Ge₃₁Si₂₂S₄₇ glass | ML-r2SCAN with HSE06's shift (remark: a learned potential made the glass; this method failed a lab check) | predicted optical band gap (Tauc): 1.2 eV
As(0001)/1L-Sb₂Te₃ junction | ML-r2SCAN+rVV10 with HSE06 band edges (remark: this method failed a lab check) | barrier height Φ_Bn: -0.1 eV
BaTi0.5Ge0.5O3/PbTiO3 on SrTiO3(001) | an ML model of a dielectric-dependent hybrid with spin–orbit coupling (remark: this method failed a lab check) | conduction band offset ΔE_c (positive if lower in BaTi₀.₅Ge₀.₅O₃): -1.0 eV
tetragonal Sr₃Y₂FeGePt₈ in P4mm | ML-DFT-r2SCAN | plasma energy: 3.1 eV
amorphous Zn41Ge32W14In13 oxide | ML-r2SCAN+rVV10 (remark: a learned potential made the glass) | tensile modulus: 73 GPa
Rh2Cu2Mo in C2/m | ML-DFT-r2SCAN | predicted band-gap energy: 0.0 eV
C34H30N2NiO12 in P-1 | ML-DFT-HSE06 | predicted band-gap energy: 3.2 eV
BaPdS2 in Cmcm, Br on S's site | ML-r2SCAN+rVV10 with HSE06 band edges (remark: further charges may be stable) | (+1/0) defect level above the top of the valence band: 1.0 eV
Al₀.₅₄Hf₀.₃₉La₀.₀₇O₁.₃₄N₀.₂₃₇ glass | ML-r2SCAN+rVV10 (remark: a learned potential made the glass) | dens.: 6.3 g/cc
monoclinic Ca₂GaSnN in P2₁/m | ML-DFT-r2SCAN | predicted band-gap energy: 0.0 eV
triclinic SrB₄H₈SO₁₀ in P1̄ | ML-r2SCAN+rVV10 (remark: without LO-TO splitting) | highest Γ-point phonon frequency: 3694 1/cm
tetragonal Hf₂Pd₂AlSb in I4̄2d, Sn_{Sb} center, under the most favorable growth conditions for the defect | ML-r2SCAN with HSE06 band edges (remark: further charges may be stable) | defect formation enthalpy with the Fermi energy at midgap: 0.4 eV
interface of In₀.₁₂₅Ga₀.₈₇₅As₀.₆₈₇₅P₀.₃₁₂₅ with Ge grown on GaAs₀.₈₇₅P₀.₁₂₅(001) | ML-HSE06 with spin–orbit coupling (remark: this method failed a lab check) | valence band offset ΔE_v (positive if lower in Ge): -0.7 eV
hexagonal BaAg₅(101̄0) deposited on orthorhombic SrBi₂Ta₂O₉(100), lattice match 2 | ML-r2SCAN+rVV10 (remark: this method failed a lab check) | W_sep: 1.6 J/m²
P₈Te₈Se₈₄ glass | ML-DFT-r2SCAN (remark: a learned potential made the glass) | ε(0): 11
tetragonal Pt₃Ge(101) deposited on orthorhombic PbO(100) | ML-r2SCAN+rVV10 (remark: this method failed a lab check) | W_sep: 0.8 J/m²
crystalline Mo3WC4 on amorphous HfO2 with 4.5 O/nm² between them | ML-DFT-r2SCAN (remark: a learned potential made the glass; this method failed a lab check) | WF_eff: 4.4 eV
monoclinic scandium disilicate (Sc₂Si₂O₇) in C2/m, Ir_{Sc} center | ML-r2SCAN with HSE06 band edges (remark: further charges may be stable) | (0/-1) defect level above the top of the valence band: 4.3 eV
Sc6Si10O29 in C2 | ML-DFT-r2SCAN | m_e*: 15 mₑ
monoclinic Ga₅RuO₄(110) in C2/m | ML-DFT-r2SCAN | E_vac − E_F: 4.5 eV
rhombohedral CrSiTe in R3̄m | ML-DFT-r2SCAN | shear elastic modulus: 16 GPa
Ir(111) on AlPO4(10−12) (berlinite structure) | ML-r2SCAN+rVV10 (remark: this method failed a lab check) | W_sep: 0.8 J/m²
amorphous Pb51Ni49 oxide | ML-DFT-r2SCAN (remark: a learned potential made the glass) | ε(0): 17
Pb(001) on Sr-ended SrSnO3(010) (orthorhombic perovskite structure) | ML-r2SCAN+rVV10 with HSE06 band edges | barrier height Φ_Bn: 0.6 eV